crystalline ScGaN2 on amorphous ZrO2 with 7 O/nm² between them by ML-r2SCAN (remark: a learned potential made the glass) → unrelaxed work of separation 3.9 J/m²
crystalline WN on amorphous ZrO2 with 4.5 O/nm² between them by ML-r2SCAN (remark: a learned potential made the glass) → unrelaxed work of separation 4.2 J/m²
hafnium silicate/TaSi interface by ML-r2SCAN (remark: a learned potential made the glass) → unrelaxed work of separation 1.0 J/m²
alumina/Bi3Si interface by ML-r2SCAN (remark: a learned potential made the glass) → unrelaxed work of separation 0.3 J/m²